Machine-learning estimates (not first-principles results)

When Hf(0001) on Ca-ended CaZrO3(010) (orthorhombic perovskite structure) is calculated with ML-r²SCAN+rVV10 (remark: this method failed a lab check), the interface separation energy is 1.68 J/m2. When B$_{2}$O$_{3}$ (01−11) (trigonal boria type) with a Bi (0001) overlayer is calculated with ML-r²SCAN+rVV10 (remark: this method failed a lab check), the interface separation energy is 0.19 J/m2. We ran ML-r²SCAN+rVV10 on AlF$_{3}$ (01−12) (rhombohedral trifluoride type) with a Co (0001) overlayer (remark: this method failed a lab check) and found that its interface separation energy is 0.44 J/m2. We ran ML-r²SCAN+rVV10 on Ta$_{3}$N$_{5}$ (110) (pseudobrookite type) with a Pb (001) overlayer (remark: this method failed a lab check) and found that its interface separation energy is 0.62 J/m2.